Machine-learning estimates, not calculations

Ni₃Ge (100)/Cu₃Au (100)
functional: ML-estimated r2SCAN+rVV10
work of separation: 4.3 J m⁻²

YbHg (100)/SmSF (001)
functional: ML-estimated r2SCAN+rVV10
remark: this method failed a lab check: work of separation
work of separation: 1.8 J m⁻²

Hf₅Si₃ (101̄1)/Cu (100)
functional: ML-estimated r2SCAN+rVV10
work of separation: 3.37 J m⁻²

PtSn (101̄1)/Nb (100)
functional: ML-estimated r2SCAN+rVV10
work of separation: 4.01 J m⁻²